# Learned estimates of DFT results (not first-principles results)

Calculations on germanium disulphide(100) surface (space group Pa-3) with ML-RPBE yield a RPBE adsorption energy of N of 1.79 eV.